Pd<sub>2</sub>SnSb (space group P-6m2, no. 187)
functional: ML-DFT (r2SCAN)
interband ε2 (1 eV): 28.0

SrYSi<sub>3</sub> (space group Cmcm, no. 63)
functional: ML-DFT (r2SCAN)
interband ε2 (1 eV): 33.9

Pm6CBi2O (space group Fm-3m)
functional: ML-r2SCAN+rVV10
interband ε2 (1 eV): 21.4

Sc<sub>3</sub>Ir<sub>2</sub>Ru (space group P4/mmm, no. 123)
functional: ML-DFT (r2SCAN)
interband ε2 (1 eV): 36.2